ScB12/AlP (001) by ML-r2SCAN with HSE06 band edges (remark: this method failed a lab check) => barrier height ΦBn 0.41 eV
PdCu/H-terminated diamond (100) by ML-r2SCAN with HSE06 band edges (remark: this method failed a lab check) => barrier height ΦBn 4.87 eV
YIn/GaN (0001) by ML-r2SCAN with HSE06 band edges (remark: this method failed a lab check) => barrier height ΦBn 0.97 eV
YGa2 on Ge(111) by ML-r2SCAN with HSE06 band edges (remark: this method failed a lab check) => barrier height ΦBn 0.38 eV